Predictions of a model fitted to DFT (not first-principles results).

Calculations on a substitutional Cu impurity at the Be site in BeSe (F-43m) with ML-hybrid DFT (HSE06) (remark: further charges may be stable) yield a (-/0) acceptor level above the valence band of 1.23 eV.

Calculations on Fe$_{3}$Pd$_{3}$Ge$_{2}$ (Pmmm) with ML-DFT (r2SCAN) yield a modulus of elasticity in shear of 52 GPa.

Calculations on Sr$_{6}$As$_{3}$Cl$_{2}$O$_{12}$F (C2/m) with ML-hybrid DFT (HSE06) yield a high-frequency dielectric constant of 2.81.

Calculations on amorphous Hf$_{0.7}$La$_{0.3}$O$_{1.59}$N$_{0.18}$ deposited on 1L-MoS$_{2}$ with ML-r2SCAN with hybrid band edges (remark: a learned potential made the glass; this method failed a lab check) yield a CBO (Hf$_{0.7}$La$_{0.3}$O$_{1.59}$N$_{0.18}$ − MoS$_{2}$) of 2.93 eV.